Approximate values from a learned model for possibly hypothetical materials (not simulated directly).

Calculations on the Cu(N) alloy at 600 K with ML-DFT-r2SCAN yield a Gibbs energy of GB segregation of -0.61 eV.
With ML-DFT-r2SCAN, we obtain for the Ni(Ca) alloy at 900 K a Gibbs energy of GB segregation of -1.58 eV.
With ML-DFT-r2SCAN, we obtain for Sr in Mo at 450 K a Gibbs energy of GB segregation of -2.25 eV.
With ML-DFT-r2SCAN, we obtain for the Au(Be) alloy at 600 K a Gibbs energy of GB segregation of -0.52 eV.